Formula; Method; Remark; n-type Schottky barrier [eV]
single-layer WSi₂N₄ supported on Td-WTe₂; ML-r2SCAN+rVV10 with HSE06 band edges; this method failed a lab check; 1.58
single-layer WSi₂N₄ supported on NbC (100); ML-r2SCAN+rVV10 with HSE06 band edges; this method failed a lab check; 0.48
monolayer WSSe (S side down) on NbSe2; ML-r2SCAN+rVV10 with HSE06 band edges; this method failed a lab check; 1.48
single-layer MoSi₂N₄ supported on TiSe₂; ML-r2SCAN+rVV10 with HSE06 band edges; this method failed a lab check; 1.79
single-layer PtTe₂ supported on Td-WTe₂; ML-r2SCAN+rVV10 with HSE06 band edges; this method failed a lab check; 0.82
single-layer BiOI supported on Ir (100); ML-r2SCAN+rVV10 with HSE06 band edges; this method failed a lab check; -0.34
single-layer Sb₂Te₃ supported on Pd (111); ML-r2SCAN+rVV10 with HSE06 band edges; this method failed a lab check; 0.02
monolayer ZrS3 on Cu(111); ML-r2SCAN+rVV10 with HSE06 band edges; this method failed a lab check; 0.15
single-layer HfSe₂ supported on Cr (100); ML-r2SCAN+rVV10 with HSE06 band edges; this method failed a lab check; 0.33
single-layer SnS supported on Nb (110); ML-r2SCAN+rVV10 with HSE06 band edges; this method failed a lab check; 0.94
single-layer MoSe₂ supported on TiS₂; ML-r2SCAN+rVV10 with HSE06 band edges; this method failed a lab check; 1.73
single-layer BiOBr supported on Ga (010); ML-r2SCAN+rVV10 with HSE06 band edges; this method failed a lab check; -0.29
single-layer WS₂ supported on Cd (101̄0); ML-r2SCAN+rVV10 with HSE06 band edges; this method failed a lab check; 0.49
single-layer ZrNCl supported on In (001); ML-r2SCAN+rVV10 with HSE06 band edges; this method failed a lab check; 0.18
single-layer InSe supported on RuO₂ (110); ML-r2SCAN+rVV10 with HSE06 band edges; this method failed a lab check; 1.15
monolayer h-BN on Pd(111); ML-r2SCAN+rVV10 with HSE06 band edges; this method failed a lab check; 3.26
single-layer MoSSe (S side down) supported on Ga (010); ML-r2SCAN+rVV10 with HSE06 band edges; this method failed a lab check; 0.42
single-layer PtSe₂ supported on CuZn (110); ML-r2SCAN+rVV10 with HSE06 band edges; this method failed a lab check; 0.89
single-layer BiOBr supported on Cd (0001); ML-r2SCAN+rVV10 with HSE06 band edges; this method failed a lab check; -0.45
single-layer HfSe₂ supported on TiTe₂; ML-r2SCAN+rVV10 with HSE06 band edges; this method failed a lab check; 0.31
single-layer phosphorene supported on Cr (100); ML-r2SCAN+rVV10 with HSE06 band edges; this method failed a lab check; 0.89
single-layer MoSe₂ supported on ZrSiTe; ML-r2SCAN+rVV10 with HSE06 band edges; this method failed a lab check; 1.16
single-layer BiOI supported on As (0001); ML-r2SCAN+rVV10 with HSE06 band edges; this method failed a lab check; -0.18
single-layer h-BN supported on VN (100); ML-r2SCAN+rVV10 with HSE06 band edges; this method failed a lab check; 2.41
single-layer GaTe supported on Rh (110); ML-r2SCAN+rVV10 with HSE06 band edges; this method failed a lab check; 0.86
single-layer antimonene supported on IrO₂ (110); ML-r2SCAN+rVV10 with HSE06 band edges; this method failed a lab check; 0.81
single-layer ZrNCl supported on CoSi₂ (111); ML-r2SCAN+rVV10 with HSE06 band edges; this method failed a lab check; 0.43
single-layer ZrNCl supported on ZrSiS; ML-r2SCAN+rVV10 with HSE06 band edges; this method failed a lab check; 0.34
single-layer α-In₂Se₃ (tetrahedral In down) supported on VS₂; ML-r2SCAN+rVV10 with HSE06 band edges; this method failed a lab check; 1.28
single-layer MoSe₂ supported on Ti₃C₂Cl₂; ML-r2SCAN+rVV10 with HSE06 band edges; this method failed a lab check; 0.82
monolayer GaSe on RuAl(110); ML-r2SCAN+rVV10 with HSE06 band edges; this method failed a lab check; 1.00
single-layer SnS supported on PtTe₂; ML-r2SCAN+rVV10 with HSE06 band edges; this method failed a lab check; 1.15